Machine-learning estimates for known or invented materials (not first-principles results).

SrY2Ag2Ge2 [R-3m] was studied in ML-DFT (r2SCAN), where its permittivity at 633 nm (ε2) equals 22.2.
Within ML-DFT (r2SCAN), orthorhombic ZrOsSi [Pnma] is found to have a permittivity at 633 nm (ε2) of 19.3.